Neural-network predictions for possibly hypothetical materials (not calculations)

Calculations on CeHf3Th3ZrO16 (P21/c) with ML-DFT (r2SCAN) yield a mean LO phonon frequency ω_LO of 68.4 meV.